Estimates from a network trained on simulations for materials that may not exist (not first-principles results).

[ML-r2SCAN meta-GGA] melt-quenched amorphous silicon tungsten oxide (W/(Si+W) = 0.13) (remark: a learned potential made the glass): static dielectric constant = 4.4
[ML-r2SCAN meta-GGA] Na3Ga2Si4Ag2P12 (space group P-31m): estimated band gap = 0.0 eV
[ML-r2SCAN meta-GGA] Rh2O2F3 (space group C2/c): bulk modulus = 141 GPa
[ML-r2SCAN meta-GGA] Ba2AcAg2 (space group P4/mbm): plasma frequency = 2.3 eV
[ML-r2SCAN meta-GGA] LiZr2Zn4Pd (space group P4/mmm): resistivity at 300 K = 36 μΩ cm
[ML-r²SCAN+rVV10] Rb2Na6Sn3GeTe16 (space group P-1): shear modulus = 8 GPa
[an ML model of the study of adsorption in HSE06+D4 (starting from r²SCAN's structures)] EuMn2Sb2(20-21) slab (space group P-3m1): adsorption energy of S by HSE06+D4 = -1.2 eV
[ML-r2SCAN meta-GGA] NaNbPbF6 (space group Fmmm): formation energy = -2.9 eV/atom
[ML-r2SCAN meta-GGA] Ra7Ti2Ta4O21 (space group R-3m): static dielectric constant = 43
[ML-r2SCAN meta-GGA] Na2PdSn(111) slab (space group F-43m): surface energy = 0.4 J/m2
[ML-r²SCAN with hybrid band edges] a-B2Hf2O7 on top of InGaAs2 (remark: a learned potential made the glass; this method failed a lab check): electron barrier = 3.5 eV
[ML-r²SCAN with HSE06 band edges] SrAl2Bi2O7 (space group R32), Mg on Bi's site (remark: further charges may be stable): transition level above valence band (0/-1) = 1.5 eV